α-MgSO4, carbon atom occupying an oxygen lattice site (C_{O}) by ML-DD-RSH-CAM (remark: further charges may be stable) → transition level above valence band (0/-1) 6.66 eV
SrO(100) [Fm-3m]/MgB4(100) [Pnma] heterostructure by ML-r2SCAN+rVV10 with HSE06 band edges → valence offset (film less substrate) -3.59 eV
Be7Al8Ag12Te21S4 [Cmmm] by ML-HSE06 → predicted band gap 1.90 eV
amorphous zinc-arsenic-tellurium-selenium (23 at.% Zn, 9 at.% As, 24 at.% Te and 44 at.% Se) by ML-r2SCAN+rVV10 (remark: a learned potential made the glass) → density 4.95 g/cm³
amorphous (Hf0.6Si0.27Ti0.13)O2 by ML-r2SCAN+rVV10 (remark: a learned potential made the glass) → formation energy -3.45 eV/atom
Ti3GaO6 [C2], vacancy-mediated titanium self-diffusion, ion charge: 3, path: the easiest by ML-r2SCAN on a learned potential's paths → migration barrier 1.42 eV
Pt4CuSb3 [Ibam] by ML-r2SCAN+rVV10 → shear modulus 32.2 GPa
Cu2WS4(001) [I-42m] covered by ZrB12(111) [Fm-3m] by ML-r2SCAN+rVV10 with HSE06 band edges (remark: this method failed a lab check) → electron barrier 0.78 eV
Sr3B2O6 [I-4m2] by ML-r2SCAN → mean linear thermal expansion at 300 K 10.9 ppm/K
AgPdSrBa [Amm2] by ML-r2SCAN → predicted band gap 0.00 eV
Ba0.5Ca0.5Zr0.75Sn0.25O3/K0.5Ag0.5TaO3 on KTa0.75Sb0.25O3(001) by an ML model of a dielectric-dependent hybrid+SOC (remark: this method failed a lab check) → electron barrier from the first layer into the second -1.89 eV
BaNiO3(10-10) [P63/mmc] covered by BaPd(010) [Cmcm] by ML-r2SCAN+rVV10 with HSE06 band edges (remark: this method failed a lab check) → electron barrier 0.42 eV